Approximate values from a learned model for real and hypothetical materials (not first-principles results)

Calculations on a-Hf₁₆.₂Zr₁₁.₈Mg₅.₉Sr₃O₅₉.₃N₃.₈ with ML-DFT-r2SCAN (remark: a learned potential made the glass) yield a low-frequency dielectric constant of 19.6.
With ML-DFT-r2SCAN, we obtain for amorphous Ge16As70Te14 (remark: a learned potential made the glass) a low-frequency dielectric constant of 18.2.
With ML-DFT-r2SCAN, we obtain for a-Zr₂₄.₅Al₁₅O₃₈.₇N₂₁.₈ (remark: a learned potential made the glass) a low-frequency dielectric constant of 21.0.
Calculations on amorphous gallium-germanium-silicon-tellurium (18 at.% Ga, 23 at.% Ge, 14 at.% Si and 45 at.% Te) with ML-DFT-r2SCAN (remark: a learned potential made the glass) yield a low-frequency dielectric constant of 18.1.
Calculations on amorphous Al64Y36 oxynitride with 29% N with ML-DFT-r2SCAN (remark: a learned potential made the glass) yield a low-frequency dielectric constant of 13.3.
With ML-DFT-r2SCAN, we obtain for amorphous In52W48 oxide (remark: a learned potential made the glass) a low-frequency dielectric constant of 12.9.
With ML-DFT-r2SCAN, we obtain for a-Al₃₄.₅B₅.₉Y₅O₂₇.₃N₂₇.₃ (remark: a learned potential made the glass) a low-frequency dielectric constant of 10.3.
With ML-DFT-r2SCAN, we obtain for amorphous Zn52Ga30As18 oxide (remark: a learned potential made the glass) a low-frequency dielectric constant of 11.6.
Calculations on amorphous Ti/Nb-doped Ta₂O₅ (6 cation % Ti and 6 cation % Nb) with ML-DFT-r2SCAN (remark: a learned potential made the glass) yield a low-frequency dielectric constant of 20.1.
With ML-DFT-r2SCAN, we obtain for a-Al-Si-Lu-Ba-O (cation ratio Al:Si:Lu:Ba = 52:17:17:14) (remark: a learned potential made the glass) a low-frequency dielectric constant of 9.3.
With ML-DFT-r2SCAN, we obtain for amorphous Al/Ti/Hf-doped La₂O₃ (5 cation % Al, 4 cation % Ti and 3 cation % Hf) (remark: a learned potential made the glass) a low-frequency dielectric constant of 25.9.
Calculations on a-Mg-Ge-Si-O (cation ratio Mg:Ge:Si = 68:27:5) with ML-DFT-r2SCAN (remark: a learned potential made the glass) yield a low-frequency dielectric constant of 9.7.
With ML-DFT-r2SCAN, we obtain for a-Sn-Ga-Zn-In-O (cation ratio Sn:Ga:Zn:In = 34:31:31:4) (remark: a learned potential made the glass) a low-frequency dielectric constant of 13.7.
With ML-DFT-r2SCAN, we obtain for a-Zr₂₁.₈Hf₁₅.₈O₃₆.₈N₂₅.₆ (remark: a learned potential made the glass) a low-frequency dielectric constant of 27.0.
With ML-DFT-r2SCAN, we obtain for a-Zn-Al-O (cation ratio Zn:Al = 64:36) (remark: a learned potential made the glass) a low-frequency dielectric constant of 10.6.
With ML-DFT-r2SCAN, we obtain for amorphous Zn62In30Sn8 oxide (remark: a learned potential made the glass) a low-frequency dielectric constant of 14.3.